Surrogate-model predictions

With ML-estimated HSE06 hybrid DFT, we obtain for a complex of a chromium-for-germanium substitution and a boron-for-silicon substitution in zinc-blende Si0.5Ge0.5 (an ordered alloy) a binding energy Eb (energy cost of separating the pair) for (B_{Si}-Cr_{Ge})^• from B_{Si}′ + Cr_{Ge}^•• of 0.79 eV. With surrogate HSE06 hybrid DFT, we obtain for a complex of a copper-for-boron substitution and a carbon-for-boron substitution in c-BN (remark: shallow levels aren't counted) a charge-state transition level (0/−1) referenced to the VBM of 2.43 eV. With surrogate HSE06 hybrid DFT, we obtain for Ge on In's site next to Te on P's site in zinc-blende InP in F-43m (remark: shallow levels aren't counted) a charge-state transition level (+2/0) referenced to the VBM of 1.35 eV. Calculations on Pd migration by the interstitial mechanism in GeO2 in P42/mnm (rutile, charge 0) with ML-estimated r2SCAN meta-GGA yield a migration barrier of 0.37 eV. With estimated HSE06 hybrid DFT, we obtain for a complex of a vanadium interstitial and a missing zinc atom in zinc-blende ZnS in F-43m, No. 216 a binding energy Eb (energy cost of separating the pair) for neutral defects of 5.34 eV. Calculations on cobalt hopping between interstitial positions in polar orthorhombic HfO2 in Pca2_1, No. 29 (doubly positive) with ML-predicted HSE06 hybrid DFT yield a migration barrier of 2.84 eV. With ML-predicted HSE06 hybrid DFT, we obtain for Lu on La's site next to a vacancy of La in hexagonal La2O3 in P-3m1 a binding energy Eb (energy cost of separating the pair) for neutral defects of 0.31 eV. With ML-predicted HSE06 hybrid DFT, we obtain for a complex of a tellurium-for-oxygen substitution and a scandium-for-zirconium substitution in monoclinic ZrO2 in P2_1/c, No. 14 a binding energy Eb (energy cost of separating the pair) for Fermi energy at the conduction band edge of 0.35 eV. With ML-HSE06 hybrid DFT, we obtain for N on O's site next to interstitial Fe in cubic Y2O3 in Ia-3 a binding energy Eb (energy cost of separating the pair) for (N_{O}-Fe_{i})^× from N_{O}′ + Fe_{i}^• of 0.76 eV. Calculations on a complex of a potassium interstitial and a boron-for-hafnium substitution in ordered Hf0.5Zr0.5O2 in Pc, No. 7 (an ordered alloy) with ML-estimated HSE06 hybrid DFT (remark: shallow levels aren't counted) yield a charge-state transition level (+1/0) referenced to the VBM of 0.93 eV. With estimated r2SCAN meta-GGA, we obtain for Br migration by the interstitial mechanism in ZrSiO4 in I41/amd (zircon-type, charge -1) a migration barrier of 0.2 eV. With ML-estimated HSE06 hybrid DFT, we obtain for a complex of a lanthanum-for-gallium substitution and a fluorine-for-nitrogen substitution in wurtzite GaN a binding energy Eb (energy cost of separating the pair) for Fermi energy at mid-gap of 0.74 eV.